| Crystal | Theory | Remark | Result |
|---|---|---|---|
| K0.5Na0.5Ta0.75Nb0.25O3/calcium hafnate (substrate: NaTa0.25Nb0.75O3(001)) | an ML model of a dielectric-dependent hybrid + spin-orbit coupling | this method failed a lab check | valence band offset ΔEv (positive if lower in CaHfO3) 0.08 eV |
| SrxPb1−xSnO3 (x = 0.5)/Ba0.5Ca0.5Hf0.25Sn0.75O3 (substrate: Ba0.5Sr0.5HfO3(001)) | an ML model of a dielectric-dependent hybrid + spin-orbit coupling | this method failed a lab check | valence band offset ΔEv (positive if lower in Ba0.5Ca0.5Hf0.25Sn0.75O3) 0.94 eV |
| lead hafnate/potassium tantalate (substrate: La0.5Y0.5Ga0.25Sc0.75O3(001)) | an ML model of a dielectric-dependent hybrid + spin-orbit coupling | this method failed a lab check | valence band offset ΔEv (positive if lower in KTaO3) 0.98 eV |
| LaGa0.75Sc0.25O3/AgTaO3 on SrTiO3(001) | an ML model of a dielectric-dependent hybrid + spin-orbit coupling | this method failed a lab check | valence band offset ΔEv (positive if lower in AgTaO3) -0.72 eV |
| potassium niobate/SrZrxHf1−xO3 (x = 0.25) (substrate: Ba0.5Sr0.5HfO3(001)) | an ML model of a dielectric-dependent hybrid + spin-orbit coupling | this method failed a lab check | valence band offset ΔEv (positive if lower in SrZr0.25Hf0.75O3) 0.78 eV |
| β-AlxIn1−xGaO3 (x = 0.5)/β-(InxGa1−x)2O3 (x = 0.125) (substrate: β-Al1.25Ga0.75O3(−201)) | an ML model of a dielectric-dependent hybrid + spin-orbit coupling | this method failed a lab check | valence band offset ΔEv (positive if lower in β-In0.25Ga1.75O3) 0.29 eV |
| BaHfxTi1−xO3 (x = 0.75)/lanthanum lutetium oxide (substrate: BaZrO3(001)) | an ML model of a dielectric-dependent hybrid + spin-orbit coupling | this method failed a lab check | valence band offset ΔEv (positive if lower in LaLuO3) -0.30 eV |
| yttrium scandate/lanthanum aluminate (substrate: LaAlO3(001)) | an ML model of a dielectric-dependent hybrid + spin-orbit coupling | this method failed a lab check | valence band offset ΔEv (positive if lower in LaAlO3) 0.10 eV |